Q: What does ML-r2SCAN give for CaYSn2In4 [Amm2]?
A: The bulk elastic modulus is 51.2 GPa.

Task: estimate the ML-r2SCAN+rVV10 result for AgIn₂AsTe₂ [Cc].
Answer: bulk elastic modulus 47.8 GPa

Task: estimate the ML-r2SCAN+rVV10 result for NaLiMgGe [F4̄3m].
Answer: bulk elastic modulus 39.4 GPa

Q: What does ML-r2SCAN+rVV10 give for C₉H₁₂N₈ [P1̄]?
A: The bulk elastic modulus is 15.8 GPa.

Q: What does ML-r2SCAN give for Ca₈Ho₂ThPd₃Au [F222]?
A: The bulk elastic modulus is 35.4 GPa.

Task: estimate the ML-r2SCAN result for LaBiHfO₆ [P312].
Answer: bulk elastic modulus 125 GPa

Task: estimate the ML-r2SCAN result for Ti7BCN [R-3m].
Answer: bulk elastic modulus 155 GPa

Task: estimate the ML-r2SCAN result for Sc₆MnS₂ [P6̄2m].
Answer: bulk elastic modulus 75 GPa

Task: estimate the ML-r2SCAN result for BaMoP [P4/nmm].
Answer: bulk elastic modulus 34.4 GPa

Q: What does ML-r2SCAN+rVV10 give for Ga₂Ni₁₀SbAs [P6₃/m]?
A: The bulk elastic modulus is 198 GPa.

Task: estimate the ML-r2SCAN result for Li2V3Zn3CuS8O4 [P-1].
Answer: bulk elastic modulus 40.1 GPa

Task: estimate the ML-r2SCAN result for La₃Ni₄In₄ [Immm].
Answer: bulk elastic modulus 79 GPa